| Compound | Functional | Remark | Static dielectric constant |
|---|---|---|---|
| amorphous Ge42Te37Se21 | ML-DFT (r2SCAN) | a learned potential made the glass | 22.3 |
| a-B0.6Bi0.28Nb0.12O1.62 | ML-DFT (r2SCAN) | a learned potential made the glass | 12.6 |
| a-La0.36Zr0.35Al0.16Si0.13O1.74 | ML-DFT (r2SCAN) | a learned potential made the glass | 19.0 |
| amorphous Ta54Pb46 oxide | ML-DFT (r2SCAN) | a learned potential made the glass | 21.5 |
| a-Hf0.52Ga0.34Zn0.14O1.69 | ML-DFT (r2SCAN) | a learned potential made the glass | 15.9 |
| amorphous Ta35Hf30Si27Al8 oxide | ML-DFT (r2SCAN) | a learned potential made the glass | 11.6 |
| amorphous Ta44Zr29Ir14Sn13 oxide | ML-DFT (r2SCAN) | a learned potential made the glass | 18.6 |
| a-B46N14Te40 (ρ = 2.312 g/cm³) | ML-DFT (r2SCAN) | a learned potential made the glass | 14.7 |